## interface between ScGa3 and c-BN (110)
ML-r2SCAN with HSE06 band edges results
remark: this method failed a lab check
n-type barrier height: 2.60 eV

## Ni3Tc on amorphous HfO2
ML-r2SCAN results
remark: a learned potential made the glass
work of separation with slabs frozen at the interface geometry: 1.98 J/m2

## a-ZrO2 covered by Cu3Zn
ML-r2SCAN results
remark: a learned potential made the glass
work of separation with slabs frozen at the interface geometry: 1.09 J/m2

## amorphous Si53Ta31Ti16 oxide
ML-r2SCAN results
remark: a learned potential made the glass
energy of formation: -2.94 eV per atom